About these data: all values are estimated by a machine-learned model of the named method and are neither calculated nor measured. Some random noise has been added.

The estimated r²SCAN value of the segregation energy (final minus initial energy as the dopant leaves the semiconductor interior for the best interface site) for boron at a site normally held by Si at the junction of V3Ge and Si(001) (remark: an idealized interface) is -1.7 eV.
Estimated HSE | a complex of a substitutional Cd dopant and a substitutional Bi dopant in diamond cubic Si | association energy (positive if bound) for neutral defects | 1.49 eV
Estimated r²SCAN segregation energy per dopant atom for the manganese interstitial placed at the Au-on-Si(001) interface (remark: an idealized interface): -0.93 eV.
For nitrogen at an interstitial site bound to a dopant-vacancy complex of composition N4V in Ge (germanium), estimated HSE gives the trapping energy (energy released when the neutral cluster binds one more neutral interstitial) as 2.34 eV.
Going by estimated r²SCAN, the minimum segregation energy (interface minus semiconductor interior, at the most favourable site) for an interstitial titanium atom at the buried interface of a-SiO1.22N0.52-covered Si(001) (remark: an idealized interface; a learned potential made the glass) should be -0.5 eV.
Estimated r²SCAN puts the segregation energy (minimum dopant energy over interface sites minus its energy within the semiconductor) for an interface between NbPt2 and Si(111) containing carbon at an interstitial site (remark: an idealized interface) at about -1.3 eV.
With the estimated r²SCAN functional, the segregation energy (negative when the best interface site is more stable than a site inside the semiconductor) for an interface between VGe2 and Si(001) containing a single phosphorus atom replacing Si (remark: an idealized interface) works out to -1.2 eV.
For an interface holding 6.2 boron atoms per square nanometre between Sn(100) and ZrN(110) (remark: this method has passed no lab check, and failed one on pairs that react), the relaxed film-substrate work of separation at the estimated r2SCAN+rVV10 level of theory is 1.8 J/m2.
